Machine-learning estimates, not calculations

TiSi(001) with a Ta2C(01-11) overlayer; surrogate r²SCAN+rVV10; work of separation 3.11 J/m²
ScPdSb(110) with a TaB(001) overlayer; surrogate r²SCAN+rVV10 (remark: this method failed a lab check: work of separation); work of separation 2.72 J/m²
P63/mcm Ti5Si3(0001) on R-3 SbI3(0001); surrogate r²SCAN+rVV10 (remark: this method failed a lab check: work of separation); work of separation 2.03 J/m²
P42/ncm AuI(001) on I-42d ZnSnSb2(100); surrogate r²SCAN+rVV10; work of separation 0.34 J/m²